Within ML-r2SCAN+U, ZnGa2O5 (Cmcm) (remark: without LO-TO splitting) is found to have a highest-frequency Γ mode without LO–TO splitting of 907 1/cm.

Within ML-r2SCAN+rVV10, Na₂Pr₂AlZnPSe₅ (R3̄m, No. 166) (remark: without LO-TO splitting) is found to have a highest-frequency Γ mode without LO–TO splitting of 370 1/cm.

Sc₇V₉O₂₄ (Amm2, No. 38) was studied in ML-DFT-r2SCAN (remark: without LO-TO splitting), where its highest-frequency Γ mode without LO–TO splitting equals 712 1/cm.

cesium hexachlorouranate(IV) (Cs₂UCl₆) (Fm3̄m, No. 225) was studied in ML-r2SCAN+rVV10 (remark: without LO-TO splitting), where its highest-frequency Γ mode without LO–TO splitting equals 295 1/cm.

Ac2O2S (P63/mmc) was studied in ML-DFT-r2SCAN (remark: without LO-TO splitting), where its highest-frequency Γ mode without LO–TO splitting equals 429 1/cm.

PrIr2O6 (P-31m) was studied in ML-DFT-r2SCAN (remark: without LO-TO splitting), where its highest-frequency Γ mode without LO–TO splitting equals 677 1/cm.

BeW₆O₁₂ (R3c, No. 161) was studied in ML-r2SCAN+rVV10 (remark: without LO-TO splitting), where its highest-frequency Γ mode without LO–TO splitting equals 935 1/cm.

Within ML-r2SCAN+rVV10, LiSeO₄·H₂O (P1̄, No. 2) (remark: without LO-TO splitting) is found to have a highest-frequency Γ mode without LO–TO splitting of 3775 1/cm.